Surrogate-model predictions (not first-principles results)

When W3Se2S4 in #160 is calculated with ML-r2SCAN and r2SCAN+rVV10, the ε(0) is 10.9. When migration of the Ti vacancy in Ti3GeO8 in #121 (ion charge: 4, path: the easiest) is calculated with ML-r2SCAN on a learned potential's paths, the migration barrier E_m is 2.05 eV.